Values estimated by a neural network for possibly hypothetical materials

ML-r²SCAN+rVV10 run on SnCdAg2Se4 [R3, No. 146] (remark: without LO-TO splitting) finished: highest-frequency Γ mode without LO–TO splitting = 230 cm⁻¹